Estimated by a model fitted to DFT

When the V3Sb (100)/V3B4 (001) interface is calculated with surrogate r2SCAN+rVV10, the work of separation is 4.97 J/m².
When Cu(001) on V-ended V3Si(111) (A15 structure) is calculated with surrogate r2SCAN+rVV10 (remark: this method has passed no lab check, and failed one on pairs that react), the work of separation is 3.55 J/m².
We ran surrogate r2SCAN+rVV10 on the LiGa (111)/fcc Co (110) interface and found that its work of separation is 2.47 J/m².
We ran surrogate r2SCAN+rVV10 on the ZnPdF6 (0001)/GaPO4 (0001) interface and found that its work of separation is 1.92 J/m².
When Cr (110) in contact with fluorite-type CeO2 (111) is calculated with surrogate r2SCAN+rVV10 (remark: this method failed a lab check: a work of adhesion's change between two substrates), the work of separation is 2.81 J/m².
When the Cu3Au (100)/Sr3Ti2O7 (001) interface is calculated with surrogate r2SCAN+rVV10 (remark: this method failed a lab check: work of separation), the work of separation is 1.1 J/m².
We ran surrogate r2SCAN+rVV10 on the Ir (111)/MgB9N (0001) interface (remark: this method failed a lab check: work of separation) and found that its work of separation is 5.21 J/m².
When the SrSi6N8 (100)/MgTa2O6 (100) interface is calculated with surrogate r2SCAN+rVV10, the work of separation is 2.52 J/m².
We ran surrogate r2SCAN+rVV10 on Pmmn Cu3Sn(001) on P6/mmm ScB2(0001) and found that its work of separation is 2.99 J/m².
When Pm-3m FeNi3(111) on Fm-3m CaSe(100) is calculated with surrogate r2SCAN+rVV10 (remark: this method failed a lab check: work of separation), the work of separation is 1.23 J/m².
We ran surrogate r2SCAN+rVV10 on Fd-3m HfMo2(110) on R-3 ZnTiO3(10-14) (remark: this method failed a lab check: work of separation) and found that its work of separation is 3.2 J/m².
When Cc Ga2Se3(010) on Fm-3m RbCl(100) is calculated with surrogate r2SCAN+rVV10, the work of separation is 0.27 J/m².
When the Gd3NbO7 (010)/Rb2PtC2 (10-10) interface is calculated with surrogate r2SCAN+rVV10, the work of separation is 0.7 J/m².
When the Nb5N6 (0001)/Si (111) interface is calculated with surrogate r2SCAN+rVV10 (remark: this method failed a lab check: work of separation), the work of separation is 2.52 J/m².
When the PtSe2 (0001)/RuAl (110) interface is calculated with surrogate r2SCAN+rVV10, the work of separation is 1.61 J/m².
We ran surrogate r2SCAN+rVV10 on the LaS (100)/Pd2Si (11-21) interface and found that its work of separation is 1.84 J/m².
We ran surrogate r2SCAN+rVV10 on P63/mmc Sr(10-11) on R-3m RbNdSe2(10-11) (remark: this method failed a lab check: work of separation) and found that its work of separation is 0.74 J/m².
We ran surrogate r2SCAN+rVV10 on Im-3m Nb(111) on Im-3m W(110) and found that its work of separation is 5.08 J/m².
When the Ta2AlC (0001)/MgSiN2 (010) interface is calculated with surrogate r2SCAN+rVV10 (remark: this method failed a lab check: work of separation), the work of separation is 2.97 J/m².
When the SrNbO3 (010)/Li (110) interface is calculated with surrogate r2SCAN+rVV10, the work of separation is 1.16 J/m².
We ran surrogate r2SCAN+rVV10 on the BaAg5 (0001)/K2PtCl6 (111) interface (remark: this method failed a lab check: work of separation) and found that its work of separation is 1.18 J/m².
We ran surrogate r2SCAN+rVV10 on the LiTl (110)/GaSb (110) interface (remark: this method failed a lab check: work of separation) and found that its work of separation is 0.97 J/m².
We ran surrogate r2SCAN+rVV10 on the hexagonal NbN (10-11)/CuAl2 (101) interface and found that its work of separation is 3.03 J/m².
We ran surrogate r2SCAN+rVV10 on the GaSb (111)A/SrCuAs (11-20) interface and found that its work of separation is 1.09 J/m².
We ran surrogate r2SCAN+rVV10 on the Pt (100)/VFeSb (100) interface (remark: this method failed a lab check: work of separation) and found that its work of separation is 4.23 J/m².
We ran surrogate r2SCAN+rVV10 on the Pd2Si (0001)/SnWO4 (010) interface (remark: this method failed a lab check: work of separation) and found that its work of separation is 0.96 J/m².
We ran surrogate r2SCAN+rVV10 on the Ba2Bi2O5 (10-1)/LiI (111) interface and found that its work of separation is 0.78 J/m².
When Fm-3m BaS(100) on I-42d CuInTe2(001) is calculated with surrogate r2SCAN+rVV10, the work of separation is 0.4 J/m².
When the Ta2Ni (101)/CuAl (001) interface is calculated with surrogate r2SCAN+rVV10, the work of separation is 4.41 J/m².
We ran surrogate r2SCAN+rVV10 on Fm-3m Th(100) on Fddd TiGe2(010) and found that its work of separation is 2.4 J/m².
We ran surrogate r2SCAN+rVV10 on the Th (111)/V (110) interface and found that its work of separation is 3.26 J/m².
We ran surrogate r2SCAN+rVV10 on the BP (110)/RbNdSe2 (10-14) interface and found that its work of separation is 0.58 J/m².